Output of a DFT surrogate for real and hypothetical materials (not calculations):

1. a-SiO₂/a-HfO₂ interface with Ga–V oxide interlayer (cation ratio 50:50, total cation dose 10.9×10¹⁴ cm⁻²): ML-r²SCAN (remark: a learned potential made the glass; this method failed a lab check; the HfO2 is largely crystalline) change in threshold voltage -0.02 V
2. amorphous SiO2/HfO2 with an oxide layer of 75% Na and 25% In: ML-r²SCAN (remark: a learned potential made the glass; this method failed a lab check; the HfO2 is largely crystalline) change in threshold voltage -1.33 V